Estimates from a network trained on simulations for known or invented materials.

At the ML-DFT (r2SCAN) level, YZrGe$_{2}$ [Pmn2$_{1}$] shows an incompressibility of 105 GPa. At the ML-r2SCAN+rVV10 level, La5SbP4 [C2/m] shows an incompressibility of 71 GPa. According to ML-DFT (r2SCAN), Ca$_{2}$ScMg$_{2}$ [P4/mbm] has an incompressibility of 30.5 GPa. At the ML-DFT-PBEsol level, TaBa$_{3}$Te [Amm2] shows an incompressibility of 19.6 GPa.